A fitted model's guesses for known or invented materials (not simulated directly).

When Mg in the Ti matrix (T = 450 K) is calculated with ML-DFT (r2SCAN), the free energy of segregation to grain boundaries is -0.17 eV.
When ilmenite-type CaSnO3(10-14) with a Pd13Te3(100) overlayer is calculated with ML-r2SCAN+rVV10 with HSE06 band edges (remark: this method failed a lab check), the electron barrier is 1.48 eV.
When MgRu2Ga2 intermetallic in I4/mmm, #139 is calculated with ML-DFT (r2SCAN), the plasma frequency is 3.28 eV.
When Li3ThGe2 in P-3m1 is calculated with ML-DFT (r2SCAN), the phonon-limited resistivity at 300 K is 72 μΩ cm.
When the lithium barium osmium nitride Li3BaOsN3 in R-3, #148 is calculated with ML-hybrid DFT (HSE06), the predicted band gap is 0.79 eV.
When K2Zn(NH2)4 in P-31m, #162 is calculated with ML-DFT (r2SCAN), the mean electron mass is 0.44 m_e.
We ran ML-DFT (r2SCAN) on Ca2Pd3CuGa4 in P-4m2 and found that its shear modulus is 17.3 GPa.
When a-Si0.6Al0.28B0.12O0.43N0.91 is calculated with ML-r2SCAN+rVV10 (remark: a learned potential made the glass), the Young's modulus is 194 GPa.
We ran ML-r2SCAN+rVV10 on a-SiO2-B2O3-P2O5-Li2O (molar ratio 70.1:18.8:7.1:3.9) (remark: a learned potential made the glass) and found that its formation energy is -2.75 eV/atom.
When a (1 0 0) slab of lithium vanadium tungsten nitride Li6V24W5N12 in I-4m2, #119 is calculated with ML-r2SCAN+rVV10, the surface energy is 2.34 J/m2.
When the bismuth gallium sulfide Bi4Ga2S9 in R3, #146 is calculated with ML-r2SCAN+rVV10, the mean linear thermal expansion at 300 K is 9.9 ppm/K.
When YCuO2(10-10) covered by MgGeN2(100) is calculated with ML-r2SCAN+rVV10 with HSE06 band edges, the valence offset (film less substrate) is -0.39 eV.
We ran ML-DFT (r2SCAN) on the Ge–Ta antisite pair in RbGeTaO5 in C2/c, #15 (charge: 0) and found that its energy to exchange two nearby atoms is 1.59 eV.
When AgCo4S2Se6 in C2/m, #12 is calculated with ML-DFT (r2SCAN), the shear modulus is 29.8 GPa.
When ThOS(001) with a Cu(100) overlayer is calculated with ML-r2SCAN+rVV10 with HSE06 band edges (remark: this method failed a lab check), the electron barrier is -0.26 eV.
When Pt(100) on CdAs2(100) is calculated with ML-r2SCAN+rVV10 (remark: this method failed a lab check), the work of separation is 2.76 J/m².
We ran ML-hybrid DFT (HSE06) on SrMgB2O5 in C2/c and found that its electronic permittivity is 2.65.
We ran ML-DFT (r2SCAN) on the barium calcium rhodium oxide Ba3CaRhO6 in R-3c, #167 and found that its hole mass is 3.3 m_e.
We ran ML-DFT (r2SCAN) on the (100) surface of BiV3O9 in C2221 and found that its ionization energy is 8.47 eV.
We ran ML-DFT (r2SCAN) on Ba4Sr3MgIn3Te9 in P4/mmm, #123 and found that its bulk modulus is 32.7 GPa.
When NdVIn3PO11 in I41/amd, #141 is calculated with ML-r2SCAN+U, the bulk modulus is 152 GPa.
We ran ML-DFT (r2SCAN) on a (1 1 0) slab of dysprosium copper aluminum sulfide DyCuAl2S4 in Pc, #7 and found that its surface energy is 0.60 J/m2.
We ran ML-DD-RSH-CAM with spin-orbit coupling on YF3 in P63/mmc and found that its predicted band gap is 11.26 eV.
When ordered Sc0.5Al0.5N in Pna21, #33 is calculated with ML-DFT (r2SCAN), the static permittivity is 12.1.
When a (1 1 0) slab of Zr2TcCo intermetallic in Fm-3m, #225 is calculated with ML-DFT (r2SCAN), the adsorption energy of F by r2SCAN is -2.42 eV.
We ran ML-DFT (r2SCAN) on Sr24Sb24PdRu7 in C2, #5 and found that its electronic permittivity is 12.6.
We ran ML-GW (G₀W₀@HSE06) on the gadolinium copper oxide Gd2CuO4 in I4/mmm, #139 and found that its predicted band gap is 2.66 eV.
We ran ML-DFT (r2SCAN) on Ni2Mn4GaIn5 in Pmn21 and found that its energy of formation is -0.12 eV/atom.
We ran ML-DFT (r2SCAN) on the rubidium sodium tantalum selenide RbNa2TaSe4 in I-42m, #121 and found that its electronic permittivity is 4.11.
When amorphous Si53Sc29Y18 oxide is calculated with an ML model of a learned potential, the density is 3.23 g/cm³.
When orthorhombic BiVO4(001) with a WN(10-10) overlayer is calculated with ML-r2SCAN+rVV10 with HSE06 band edges (remark: this method failed a lab check), the electron barrier is 0.46 eV.
When a-Si0.5Zr0.27Mg0.23O0.62N0.76 is calculated with ML-r2SCAN+rVV10 (remark: a learned potential made the glass), the density is 3.74 g/cm³.